CoZn13 on top of AlN (10-10) by ML-r²SCAN with HSE06 band edges (remark: this method failed a lab check) -> Schottky barrier height for electrons 2.84 eV
LiFeNiF6 (space group P42nm) by ML-r²SCAN+U -> predicted band gap 3.20 eV
amorphous Zn0.39In0.33Sr0.21Mg0.07O1.165 by ML-r²SCAN+rVV10 (remark: a learned potential made the glass) -> energy of formation -2.00 eV/atom
CoGeTe3 (space group R-3m) by ML-r²SCAN+rVV10 -> E_f -0.09 eV/atom
ZrPt4In (space group P-4), (001) surface by ML-r²SCAN -> E_vac − EF 4.44 eV
amorphous Bi0.52Zr0.39Ta0.09O1.785 by ML-r²SCAN+rVV10 (remark: a learned potential made the glass) -> gravimetric density 7.41 g/cm^3
Ni3AlGaO6 (space group R3m) by ML-r²SCAN -> total (electronic + ionic) dielectric constant 9.5
C15H18NOP (space group P21) by ML-r²SCAN -> total (electronic + ionic) dielectric constant 3.66